Properties predicted by machine learning for possibly hypothetical materials (not first-principles results)

We ran ML-r2SCAN on the Be$_3$Cr/Al$_2$O$_3$ interface (remark: a learned potential made the glass; this method failed a lab check) and found that its effective work function is 3.78 eV.

When Y3Sc on amorphous HfO2 is calculated with ML-r2SCAN (remark: a learned potential made the glass; this method failed a lab check), the effective work function is 3.32 eV.